Surrogate-model predictions for known or invented materials:

YGaO3 (No. 62)
functional: ML-hybrid DFT (HSE06)
high-frequency relative permittivity: 3.98

RaPb5S6 (C2/m)
functional: ML-DFT (r2SCAN)
ε∞ (r2SCAN): 10.5

Hf2TiO6 (No. 136)
functional: ML-hybrid DFT (HSE06)
high-frequency relative permittivity: 4.68

NaCr2W2OF11 (No. 5)
functional: ML-r2SCAN+U and HSE06
high-frequency relative permittivity: 2.71

LaAu(NO3)2 (C2/c)
functional: ML-hybrid DFT (HSE06)
high-frequency relative permittivity: 3.11

Sm2GeS5 (No. 147)
functional: ML-DFT (r2SCAN)
high-frequency relative permittivity: 6.99

Na2Ni(SeO4)2·2H2O (P-1)
functional: ML-hybrid DFT (HSE06)
high-frequency relative permittivity: 2.67

Bi5Y3O12 (No. 2)
functional: ML-DFT (r2SCAN)
high-frequency relative permittivity: 4.90

Ge2Hf3O8 (No. 186)
functional: ML-r2SCAN+U
high-frequency relative permittivity: 4.22

KMoO2(AsO4) (No. 70)
functional: ML-DFT (r2SCAN)
high-frequency relative permittivity: 3.21

Ba4MnW3O12 (No. 229)
functional: ML-hybrid DFT (HSE06)
high-frequency relative permittivity: 5.65

AgBiMo2O8 (No. 119)
functional: ML-DFT (r2SCAN)
ε∞ (r2SCAN): 4.72